Surrogate-model predictions

film of cubic Sc$_3$InN(100) on cubic titanium carbide (100) / estimated r²SCAN+rVV10 / work per unit area to separate the interface into two free surfaces 3.79 J m-2
film of trigonal zirconium disulfide (0001) on tetragonal Cu$_2$CdGeTe$_4$(001) / estimated r²SCAN+rVV10 / work per unit area to separate the interface into two free surfaces 0.37 J m-2
film of cubic PtAl(100) on cubic YbPd(110) / estimated r²SCAN+rVV10 / work per unit area to separate the interface into two free surfaces 2.56 J m-2
film of hexagonal samarium(0001) on orthorhombic molybdenum digermanide (001) / estimated r²SCAN+rVV10 / work per unit area to separate the interface into two free surfaces 3.49 J m-2
film of cubic niobium nitride (100) on monoclinic lanthanum tantalate (001) / estimated r²SCAN+rVV10 (remark: this method failed a lab check: work of separation) / work per unit area to separate the interface into two free surfaces 1.11 J m-2
film of orthorhombic titanium monosilicide (110) on hexagonal tungsten carbide (11$\bar{2}$0) / estimated r²SCAN+rVV10 / work per unit area to separate the interface into two free surfaces 3.88 J m-2
film of hexagonal cadmium selenide (10$\bar{1}$0) on cubic lead sulfide (100) / estimated r²SCAN+rVV10 / work per unit area to separate the interface into two free surfaces 0.41 J m-2
film of rhombohedral nickel subsulfide (21$\bar{3}$1) on tetragonal yttrium disilicide (103) / estimated r²SCAN+rVV10 / work per unit area to separate the interface into two free surfaces 1.32 J m-2
film of hexagonal yttrium disilicide (11$\bar{2}$0) on cubic palladium(100) / estimated r²SCAN+rVV10 / work per unit area to separate the interface into two free surfaces 3.86 J m-2
film of orthorhombic Pd$_2$B(010) on tetragonal tin(110) / estimated r²SCAN+rVV10 / work per unit area to separate the interface into two free surfaces 2.09 J m-2
film of cubic cobalt(100) on cubic VFeSb(110) / estimated r²SCAN+rVV10 (remark: this method failed a lab check: work of separation) / work per unit area to separate the interface into two free surfaces 3.55 J m-2
film of rhombohedral antimony(0001) on tetragonal Ba$_2$TiSi$_2$O$_8$(100) / estimated r²SCAN+rVV10 (remark: this method failed a lab check: work of separation) / work per unit area to separate the interface into two free surfaces 0.31 J m-2
P63/mcm Hf5Si3(0001) on P63/mmc Ti(0001) / estimated r²SCAN+rVV10 / work per unit area to separate the interface into two free surfaces 4.23 J m-2
film of tetragonal NbBO$_4$(110) on cubic ruthenium ditelluride (111) / estimated r²SCAN+rVV10 / work per unit area to separate the interface into two free surfaces 0.27 J m-2
film of orthorhombic chrome carbide (100) on tetragonal Zr$_3$Te(100) / estimated r²SCAN+rVV10 / work per unit area to separate the interface into two free surfaces 4.09 J m-2
film of cubic LaPt$_2$(111) on hexagonal Hf$_3$Al$_3$C$_5$(0001) / estimated r²SCAN+rVV10 / work per unit area to separate the interface into two free surfaces 3.28 J m-2